Surrogate-model predictions

estimated HSE run on rhombohedral LaAlO3 [R-3c], Ba on Al's site next to Cu on La's site (remark: shallow levels aren't counted) finished: transition level above valence band (-2/-3) = 2.18 eV
ML-predicted HSE run on HfO2 [Pca21], N on O's site next to a vacancy of Hf (remark: shallow levels aren't counted) finished: transition level above valence band (-1/-3) = 2.95 eV
ML-estimated HSE run on 4H-SiC [P63mc], interstitial Fe next to interstitial O (remark: shallow levels aren't counted) finished: transition level above valence band (0/-1) = 2.29 eV
estimated HSE run on LiTaO3 [R3c], Br migration by the interstitial mechanism, rhombohedral, charge -1 finished: migration barrier = 1.02 eV
ML-estimated HSE run on fluorite calcium fluoride, Nb_Ca–N_F complex finished: binding energy (positive if they attract) (N_F(-1) + Nb_Ca(+1) → N_F–Nb_Ca(0)) = 2.8 eV
ML-HSE run on β-gallium oxide [C2/m, #12], Na_i–Be_i complex finished: binding energy (positive if they attract) (Be_i(+2) + Na_i(+1) → Be_i–Na_i(+3)) = -0.56 eV
ML-predicted r²SCAN run on tetragonal tin monoxide, vacancy-assisted diffusion of substitutional Te on O sites, q = 0 finished: migration barrier = 2.13 eV
estimated HSE run on wurtzite AlN [P63mc], Be on Al's site next to I on N's site finished: binding energy (positive if they attract) (Be_Al(-1) + I_N(+2) → Be_Al–I_N(+1)) = 2.41 eV